{"compound": "Sr2S3", "space_group": "Cmc2_1, orthorhombic", "system": "Sr vacancy migration, ion charge: 1, path: the easiest", "method": "ML-r2SCAN+rVV10 on a learned potential's paths", "migration barrier [eV]": 0.8}
{"compound": "CeEu3O6", "space_group": "R-3, rhombohedral", "method": "ML-r2SCAN, quasi-harmonic to first order", "mean linear thermal expansion coefficient at 300 K from r2SCAN [ppm/°C]": 8}
{"compound": "zinc thioindate", "space_group": "I-4, tetragonal", "system": "N replacing S", "method": "ML-HSE06 hybrid DFT", "remark": "further charges may be stable", "(0/-) level relative to the valence band maximum [eV]": 1.4}
{"compound": "Mn3Cr6Cu8Bi3Au4", "space_group": "Pmm2, orthorhombic", "method": "ML-r2SCAN meta-GGA", "plasma frequency ωp [eV]": 2.8}
{"compound": "a-Sn0.5Ge0.41Si0.09O2", "method": "ML-r2SCAN+rVV10", "remark": "a learned potential made the glass", "ΔEf [eV atom⁻¹]": -1.8}
{"compound": "O solute in Cu at 850 K", "method": "ML-r2SCAN meta-GGA", "Gibbs free energy of grain boundary segregation [eV]": -0.8}
{"compound": "AgCd2AlS4", "space_group": "I-42m, tetragonal", "system": "N replacing S", "method": "ML-HSE06 hybrid DFT", "remark": "further charges may be stable", "(0/-) level relative to the valence band maximum [eV]": 0.7}
{"compound": "a-B45Cr35Fe20", "method": "ML-r2SCAN meta-GGA", "remark": "a learned potential made the glass; the modulus is about 15% above a fully relaxed glass's", "E-modulus [GPa]": 244}
{"compound": "Ga3BAs4", "space_group": "I-42m", "method": "ML-HSE06 hybrid DFT", "predicted VBM–CBM gap [eV]": 1.6}
{"compound": "MgMnTi2O6", "space_group": "C2/c, monoclinic", "system": "for T = 300 K", "method": "ML-r2SCAN+U", "kL (no isotope scattering) [W m-1 K-1]": 7}
{"compound": "FrRbIn2I8", "space_group": "R-3, rhombohedral", "method": "ML-r2SCAN+rVV10", "conduction-band effective mass [m0]": 0.6}
{"compound": "CaSc2", "space_group": "Fd-3m, cubic", "method": "ML-r2SCAN meta-GGA", "electron-phonon resistivity at 300 K [micro-ohm cm]": 68}